Note: every value here is a machine-learned estimate of the named method's result; none was calculated or measured. Some random noise has been added.

What does ML-estimated HSE06 give for the neutral-pair binding energy of an extra H atom between lattice sites and an interstitial B atom in adjacent positions in the bixbyite Y2O3 lattice? 2.6 eV.
The ML-estimated HSE06 number for the pair binding energy (energy of the isolated neutral defects minus that of the neutral pair) of Si substituting for In directly beside the O-on-P substitution in InP (F-43m) is about -0.1 eV.
The ML-estimated HSE06 prediction for the pair stabilization energy (energy saved by combining two neutral defects into a neutral complex) of the first-neighbour pair formed by a single In vacancy and one Mo atom in an interstitial position in zinc-blende InP is about 4.39 eV.
As for the nearest-neighbour pair of one Zr atom in an interstitial position and an interstitial Sc atom in anatase TiO2, the pair binding energy (neutral charge states, negative if unbound) with ML-estimated HSE06 comes out at -0.7 eV.
For the 1NN complex of the Hf interstitial with S occupying one C site in 4H-SiC, we find the ML-estimated HSE06 pair stabilization energy (energy saved by combining two neutral defects into a neutral complex) to be about 0.2 eV.
The ML-estimated HSE06 prediction for the pair dissociation energy (energy needed to split the neutral pair into isolated neutral defects) of Ge occupying one Si site immediately neighbouring interstitial Hf in zircon, ZrSiO4 is about 1.76 eV.
Using ML-estimated HSE06, we find that the pair binding strength (energy by which the neutral pair lies below its separate neutral constituents) for wurtzite ZnO with one vanadium atom in place of a host Zn atom sitting right next to an empty Zn lattice site is about 3.7 eV.
Within ML-estimated HSE06, the defect binding energy (pair and separate parts all uncharged, positive means bound) for the nearest-neighbour pair of interstitial O and an extra Ti atom between lattice sites in bulk 2H-WSe2 comes to 2.0 eV.
Q: What is the ML-estimated HSE06 defect-pair binding energy (all species neutral, positive for attraction) for a single Na interstitial directly beside an interstitial Mo atom in hexagonal La2O3? A: about 1.19 eV.
The pair dissociation energy (energy needed to split the neutral pair into isolated neutral defects) for Ta occupying one Ga site adjacent to the F_As substitutional defect in zinc-blende GaAs, according to ML-estimated HSE06, is 0.9 eV.
For the binding energy (drop in energy from two distant neutral defects to one neutral pair) of a complex of an interstitial Zr atom and the Sb-on-Te substitution at nearest-neighbour separation in zinc-blende CdTe, ML-estimated HSE06 yields 2.4 eV.
Evaluating the neutral complex binding energy for Li at an interstitial site directly beside the Cu interstitial in GaAs with ML-estimated HSE06 gives 0.39 eV.
What does ML-estimated HSE06 give for the defect binding energy (pair and separate parts all uncharged, positive means bound) of a pair of adjacent defects in In2O3 (Ia-3) comprising Bi substituting for In and a single S atom replacing O? about 0.01 eV.
